Machine-learning estimates, not calculations

1. ThGe (100) (Fm$\bar{3}$m) covered by FeAl$_{3}$Si$_{2}$ (100) (Pbcn): ML-r²SCAN+rVV10 separation work 1.79 J/m^2
2. ZnSiO$_{3}$ (100) (C2/c) covered by FeSn (0001) (P6/mmm): ML-r²SCAN+rVV10 (remark: this method failed a lab check: work of separation) separation work 1.47 J/m^2
3. Cmcm TaB(010) on P-421c Pd4S(001): ML-r²SCAN+rVV10 separation work 5.44 J/m^2
4. Pd (001)/V-terminated SrVO$_{3}$ (001) interface: ML-r²SCAN+rVV10 (remark: this method has passed no lab check, and failed one on pairs that react) ideal work of separation (W$_{sep}$) 1.69 J/m^2
5. Ni$_{2}$Si (100) (Pnma) covered by FeNi$_{3}$ (110) (Pm$\bar{3}$m): ML-r²SCAN+rVV10 separation work 4.72 J/m^2
6. BeO (10$\bar{1}$0) (P6$_{3}$mc) covered by MgV$_{2}$O$_{6}$ (001) (C2/m): ML-r²SCAN+rVV10 separation work 1.11 J/m^2
7. MgH$_{2}$ (110) (P4$_{2}$/mnm) covered by Li$_{2}$AgSb (110) (F$\bar{4}$3m): ML-r²SCAN+rVV10 separation work 0.98 J/m^2
8. MoO$_{2}$ (10$\bar{1}$) (P2$_{1}$/c) covered by Nd (0001) (P6$_{3}$/mmc): ML-r²SCAN+rVV10 separation work 3.14 J/m^2